# Learned estimates of DFT results for materials that may not exist (not calculations)

ML-r²SCAN+rVV10 predicts that amorphous Sb95Ba5 oxynitride with 23% N (remark: a learned potential made the glass) has a modulus of elasticity in tension of 52.1 GPa. ML-r²SCAN+rVV10 predicts that the PrH2(111) (Fm-3m)/GaAs(110) (F-43m) interface (remark: this method failed a lab check) has a work of separation per unit area of 1.41 J/m^2. ML-r²SCAN+rVV10 predicts that Mo(100)/1L-WSi2N4 has an unrelaxed work of separation W_sep of 1.01 J/m^2. ML-r²SCAN+rVV10 with HSE06 band edges predicts that MoSi2(110)/1L-h-BN (remark: this method failed a lab check) has an n-type Schottky barrier height of 2.61 eV. ML-r²SCAN+rVV10 gives Cr(110) on an Y2SiO5(001) substrate (remark: this method failed a lab check) an interface separation energy of 1.42 J/m^2. ML-r2SCAN predicts that Ca54Hf15Nb31 metallic glass (remark: a learned potential made the glass; the modulus is about 15% above a fully relaxed glass's) has a modulus of elasticity in tension of 27.5 GPa. ML-r2SCAN predicts that PtNi2As6 in P-31m has a predicted bandgap energy of 0.00 eV. ML-r2SCAN gives InAgBaTe2 in R3m (remark: without LO-TO splitting) a highest-frequency Γ mode without LO–TO splitting of 134 cm⁻¹. ML-r²SCAN+rVV10 gives CsAsCl4 in Pbcm a hole mass of 4.1 m₀. ML-r2SCAN gives La2SrP2O in C2/m (at 300 K) a phonon thermal conductivity of the isotopically pure crystal of 3.15 W/(m·K). ML-r²SCAN+rVV10 gives GaCdPS4 in Cm a modulus of rigidity of 14.8 GPa. ML-r²SCAN+rVV10 with HSE06 band edges predicts that an Al-site vacancy in Al2Te3 (aluminum telluride) in Pmmn (under the most favorable growth conditions for the defect) (remark: further charges may be stable) has a midgap formation energy of 0.72 eV. ML-r2SCAN predicts that SnZrSrBaO6 in F-43m has a predicted bandgap energy of 4.84 eV. ML-PBEsol predicts that a (211)-oriented surface of PdSiAs in I4/mmm has a γ_surf of 0.88 J/m^2. ML-r2SCAN gives a neutral Ra vacancy in Ra6EuAm2Al3O15 in P21/c (Ra-rich) a ΔE_f of 5.06 eV. ML-r2SCAN gives a (10-17)-oriented surface of Sn15TiS32 in R-3m an E_vac − E_VBM of 6.00 eV.